Surrogate-model predictions

Q: What does ML-estimated HSE06 give for the H interstitial adjacent to the B-on-Zn substitution in zincite (ZnO)?
A: The binding energy (positive if they attract) (Fermi level at the conduction band's bottom) is 0.08 eV.

Q: What does ML-predicted HSE06 give for the 1NN complex of the P-on-O substitution with a single Y atom replacing Zr in monoclinic ZrO2 (remark: shallow levels aren't counted)?
A: The E(+2/+1) − E_VBM is 2.69 eV.

Q: What does ML-predicted HSE06 give for substitutional Se on the O site as a nearest neighbour of one N atom in an interstitial position in baddeleyite-type HfO2 (remark: shallow levels aren't counted)?
A: The transition level above valence band (-1/-3) is 3.71 eV.

Q: What does ML-HSE06 give for a complex of magnesium at a titanium site and niobium substituting for titanium in rutile (TiO2) (remark: shallow levels aren't counted)?
A: The ε(+1/-1) referenced to the valence band edge is 0.41 eV.

Task: estimate the estimated HSE06 result for Mo occupying one Ga site adjacent to the Be_Ga substitutional defect in β-Ga2O3 in C2/m (remark: shallow levels aren't counted).
Answer: energy of the 0/-1 transition above the valence band top 3.6 eV

Q: What does ML-estimated HSE06 give for diffusing S interstitials carrying total charge -2 in ZrSiO4 in I41/amd (zircon-type)?
A: The migration barrier is 0.36 eV.

Task: estimate the surrogate HSE06 result for the 1NN complex of F at an interstitial site with substitutional O on the Si site in 4H-SiC in P63mc.
Answer: binding energy with pair and constituents neutral 3.84 eV

Q: What does ML-estimated HSE06 give for Nb at an Al site paired with Ti in place of one Al atom in 2H-AlN?
A: The association energy for Nb_Al(0) + Ti_Al(0) → Nb_Al–Ti_Al(0) is 0.63 eV.

Task: estimate the ML-predicted HSE06 result for B on Al's site next to Mg on Al's site in theta-Al2O3.
Answer: binding energy with pair and constituents neutral 0.87 eV

Task: estimate the ML-predicted HSE06 result for C at a site normally held by N and Ca occupying one Ga site side by side in wurtzite GaN in P63mc (remark: shallow levels aren't counted).
Answer: transition level below conduction band (-1/-2) 0.83 eV

Q: What does surrogate HSE06 give for a single C atom replacing Si as a nearest neighbour of Re on the Si sublattice in alpha-quartz SiO2?
A: The energy released by the reaction C_Si(0) + Re_Si(+2) → C_Si–Re_Si(+2) is 0.74 eV.

Q: What does ML-predicted HSE06 give for the N_i defect paired with the B_Ga substitutional defect at nearest-neighbour distance in zinc-blende GaP (remark: shallow levels aren't counted)?
A: The +1/0 ionization level above the VBM is 0.48 eV.

Q: What does ML-HSE06 give for a complex of Sn occupying one Si site and C at a site normally held by Si at nearest-neighbour separation in beta-Si3N4 in P63/m?
A: The binding energy associated with C_Si(0) + Sn_Si(0) → C_Si–Sn_Si(0) is 0.45 eV.

Task: estimate the estimated HSE06 result for interstitial Ni and Te occupying one Ge site on neighbouring sites in diamond-cubic Ge in Fd-3m (remark: shallow levels aren't counted).
Answer: +2/+1 level, VBM-referenced 0.68 eV

Task: estimate the ML-predicted HSE06 result for the nearest-neighbour pair of a single B atom replacing Zr and interstitial Na in HfZrO4 in Pc (an ordered alloy).
Answer: binding energy (positive if they attract) (B_Zr(-1) + Na_i(+1) → B_Zr–Na_i(0)) 1.25 eV

Q: What does estimated HSE06 give for an interstitial Mn atom paired with Li at an interstitial site at nearest-neighbour distance in alpha-quartz GeO2 in P3121?
A: The binding energy (positive if they attract) (Li_i(+1) + Mn_i(+1) → Li_i–Mn_i(+2)) is -0.45 eV.

Q: What does ML-HSE06 give for a nearest-neighbor pair of Mg at a Ga site and Cd replacing a Ga atom in zinc-blende GaAs?
A: The complex binding energy, Cd_Ga(-1) + Mg_Ga(-1) → Cd_Ga–Mg_Ga(-2) is -0.3 eV.

Task: estimate the ML-predicted HSE06 result for N on O's site next to interstitial Li in MgO in Fm-3m (remark: shallow levels aren't counted).
Answer: E_C − ε(+2/+1) 5.99 eV

Task: estimate the ML-estimated r2SCAN result for substitutional Si on the Ga sublattice diffusing with a Ga vacancy carrying total charge -2 in zinc-blende GaSb.
Answer: migration barrier 1.82 eV

Q: What does ML-estimated HSE06 give for the Al_Si-Na_i pair in silicon?
A: The binding energy (positive if they attract) (Al_Si(-1) + Na_i(+1) → Al_Si–Na_i(0)) is 0.57 eV.

Task: estimate the estimated HSE06 result for the Al_In-K_In complex in bixbyite In2O3.
Answer: reaction energy gain for Al_In(0) + K_In(+1) → Al_In–K_In(+1) 0.94 eV